Estimated by a model fitted to DFT

At the ML-r²SCAN+rVV10 level, I4/mmm In(001) on Cmcm NaAlF4(010) (remark: this method failed a lab check: work of separation) shows a work of separation of 0.2 J/m².
At the ML-r²SCAN+rVV10 level, P42/mnm MoO2(100) on Pnma Ca2Sn(001) (remark: this method failed a lab check: work of separation) shows a work of separation of 1.7 J/m².
At the ML-r²SCAN+rVV10 level, the NbAu2(10-10)/YGa2(0001) interface shows a work of separation of 3.5 J/m².
According to ML-r²SCAN+rVV10, the TiAl(101)/V2C(111) interface (remark: this method has passed no lab check, and failed one on pairs that react) has a work of separation of 3.6 J/m².